Machine-learning estimates, not calculations

zircon (ZrSiO₄), nearest-neighbor Al_Si–Li_Zr pair
functional: surrogate hybrid DFT (HSE06)
remark: shallow levels aren't counted
transition level ε(0/+) measured from the VBM: 0.43 eV

alpha-quartz SiO₂, nearest-neighbor Crᵢ–Oᵢ pair
functional: estimated hybrid DFT (HSE06)
Eb (p-type limit, EF = Ev, energy cost of separating the pair): -0.08 eV

argutite (GeO₂), nearest-neighbor Br_O–Sc_Ge pair
functional: ML-estimated hybrid DFT (HSE06)
remark: shallow levels aren't counted
transition level ε(0/+) measured from the VBM: 0.66 eV

cubic InP (space group F-43m), nearest-neighbor Sn_In–Cuᵢ pair
functional: ML-predicted hybrid DFT (HSE06)
remark: shallow levels aren't counted
transition level ε(+/2+) measured down from the CBM: 0.03 eV

Au (space group Fm-3m), Te migration by the vacancy mechanism, fcc, on Au's site, paired with a vacancy of Au
functional: surrogate DFT (r2SCAN)
migration barrier: 0.7 eV

monoclinic ZrO2 (space group P21/c), interstitial Mn next to interstitial O
functional: surrogate hybrid DFT (HSE06)
Eb (neutral pair from neutral constituents, energy cost of separating the pair): 2.6 eV

c-In₂O₃, nearest-neighbor Al_In–Be_In pair
functional: estimated hybrid DFT (HSE06)
Eb (Al_In× + Be_In× ⇌ (Al_In–Be_In)×, energy cost of separating the pair): 0.15 eV

diamond-cubic Ge (space group Fd-3m), interstitial Fe next to interstitial N
functional: surrogate hybrid DFT (HSE06)
Eb (Feᵢ• + Nᵢ× ⇌ (Feᵢ–Nᵢ)•, energy cost of separating the pair): 1.03 eV

A-La₂O₃, nearest-neighbor B_La–Ge_La pair
functional: estimated hybrid DFT (HSE06)
remark: shallow levels aren't counted
transition level ε(−/+) measured from the VBM: 3.37 eV

zircon-type HfSiO₄, nearest-neighbor Y_Hf–Zr_Si pair
functional: estimated hybrid DFT (HSE06)
remark: shallow levels aren't counted
transition level ε(0/+) measured down from the CBM: 7.07 eV

zinc blende GaSb (space group F-43m), nearest-neighbor Mn_Ga–Oᵢ pair
functional: estimated hybrid DFT (HSE06)
remark: shallow levels aren't counted
transition level ε(−/0) measured from the VBM: 0.27 eV

wurtzite GaN, nearest-neighbor Mg_Ga–Te_N pair
functional: ML-hybrid DFT (HSE06)
remark: shallow levels aren't counted
transition level ε(0/+) measured from the VBM: 0.94 eV

Cu2O (space group Pn-3m), Te migration by the interstitial mechanism, cuprite, charge +2
functional: ML-predicted hybrid DFT (HSE06)
migration barrier: 0.91 eV

ordered Hf₀.₅Zr₀.₅O₂ (space group Pc), nearest-neighbor Be_Hf–W_Hf pair, an ordered alloy
functional: ML-hybrid DFT (HSE06)
remark: shallow levels aren't counted
transition level ε(5−/3−) measured from the VBM: 5.22 eV

rutile TiO₂ (space group P4₂/mnm), complex of an interstitial Cu atom and K on the Ti site
functional: estimated hybrid DFT (HSE06)
Eb (neutral pair from neutral constituents, energy cost of separating the pair): 3.49 eV

zinc blende Si₀.₅Ge₀.₅, nearest-neighbor As_Ge–B_Ge pair, an ordered alloy
functional: ML-estimated hybrid DFT (HSE06)
Eb (neutral pair from neutral constituents, energy cost of separating the pair): 1.34 eV

zinc blende AlAs (space group F-43m), nearest-neighbor Re_Al–Ta_Al pair
functional: ML-hybrid DFT (HSE06)
remark: shallow levels aren't counted
transition level ε(+/2+) measured from the VBM: 0.85 eV

AlN (space group P6₃mc), diffusion of the K_Al-V_Al complex, wurtzite, 5- charge state
functional: ML-estimated DFT (r2SCAN)
migration barrier: 2.71 eV

4H-SiC, nearest-neighbor B_C–Sn_Si pair
functional: estimated hybrid DFT (HSE06)
Eb (B_C× + Sn_Si× ⇌ (B_C–Sn_Si)×, energy cost of separating the pair): 0.44 eV

α-Al₂O₃, nearest-neighbor Ba_Al–V_Al pair
functional: ML-estimated hybrid DFT (HSE06)
Eb (Ba_Al× + V_Al× ⇌ (Ba_Al–V_Al)×, energy cost of separating the pair): 3.03 eV

ZnTe (space group F-43m), diffusion of the W_Zn-V_Zn complex, zinc-blende, 2+ charge state
functional: ML-estimated DFT (r2SCAN)
migration barrier: 1.82 eV

zinc blende ZnS, nearest-neighbor Ag_Zn–Y_Zn pair
functional: surrogate hybrid DFT (HSE06)
Eb (EF = Ev + Eg/2, energy cost of separating the pair): 0.5 eV

WSe₂ (space group P6₃/mmc), tin diffusing interstitially, bulk 2H, neutral charge state
functional: estimated hybrid DFT (HSE06)
migration barrier: 1.18 eV

c-Si, nearest-neighbor Ge_Si–Niᵢ pair
functional: ML-predicted hybrid DFT (HSE06)
Eb (Ge_Si× + Niᵢ× ⇌ (Ge_Si–Niᵢ)×, energy cost of separating the pair): -0.07 eV